Machine-learning estimates for possibly hypothetical materials (not first-principles results).

With ML-r²SCAN, we obtain for rubidium hexafluorotitanate(IV) (P-3m1) an electronic part of the relative permittivity (εel) of 2.26.
With ML-r²SCAN with HSE06 band edges, we obtain for IrSn on an In₂AsP(110) substrate (remark: this method failed a lab check) an n-type SBH of -0.01 eV.
With ML-r²SCAN+rVV10 with HSE06 band edges, we obtain for a rhombohedral LaAlO₃(01-12)/cubic GaAs(110) junction, lattice match 2 a VBM of the film relative to the substrate of -2.63 eV.
With ML-r²SCAN+rVV10 with HSE06 band edges, we obtain for 1L-phosphorene contacted by Ti₃C₂Cl₂ (remark: this method failed a lab check) an n-type SBH of 0.72 eV.
With ML-r²SCAN+rVV10, we obtain for non-crystalline GeSiTe (atomic ratio Ge:Si:Te = 26:13:61) (remark: a learned potential made the glass) an elastic modulus (E) of 21.6 GPa.
With ML-r²SCAN with HSE06 band edges, we obtain for Ir_Cd in CdGa₄As₄Se (R3m) (growth conditions most conducive to defect formation) (remark: further charges may be stable) a ΔHf (EF = E_VBM + Eg/2) of 2.08 eV.
With ML-HSE06, we obtain for Co_Sn in magnesium tin nitride (I-42d) (remark: further charges may be stable) a transition level ε(0/-1) measured from the VBM of 1.36 eV.
Calculations on the CaSnO₃/PbHf₀.₅Ti₀.₅O₃ heterojunction grown on SrHfO₃(001) with an ML model of a dielectric-dependent hybrid+SOC (remark: this method failed a lab check) yield a CBM of the second layer relative to the first layer of 0.36 eV.
Calculations on stannic selenite (Pa-3) with ML-r²SCAN yield a bulk elastic modulus of 39.9 GPa.
Calculations on the β-Al₀.₇₅In₀.₂₅GaO₃/β-Al₁.₂₅In₀.₅Ga₀.₂₅O₃ heterojunction grown on β-Al₀.₅Ga₁.₅O₃(−201) with an ML model of a dielectric-dependent hybrid+SOC (remark: this method failed a lab check) yield a VBM of the first layer relative to the second layer of -0.07 eV.
Calculations on the Ru₃AlC (110) surface (Pm-3m) with ML-r²SCAN yield a work function of 4.49 eV.
Calculations on a dilute Rh solute in Ti (Im-3m) with ML-r²SCAN yield an impurity solution energy relative to its pure element of -1.66 eV.
Calculations on a film of Pd(111) on SiC(110) (zinc blende structure) with ML-r²SCAN+rVV10 with HSE06 band edges yield an n-type SBH of 0.89 eV.
Calculations on the InAlN (In fraction 0.25)/AlGaN (Al fraction 0.3125) heterojunction grown on AlN(0001) with ML-HSE06+SOC (remark: this method failed a lab check) yield a VBM of the first layer relative to the second layer of 0.11 eV.
With ML-r²SCAN with HSE06 band edges, we obtain for SrGe on an InGaAs₂(001) substrate (remark: this method failed a lab check) an n-type SBH of -0.37 eV.
With ML-r²SCAN with HSE06 band edges, we obtain for Fe3Ga on 6H-SiC(0001) (remark: this method failed a lab check) an n-type SBH of 0.90 eV.